Estimated by a model fitted to DFT

| Formula | Case | Method | Binding energy (positive if they attract) (F_i(-1) + N_i(+2) → F_i–N_i(+1)) [eV] |
|---|---|---|---|
| m-HfO<sub>2</sub> | N–F defect pair (N<sub>i</sub>–F<sub>i</sub>) | surrogate HSE06 | 1.26 |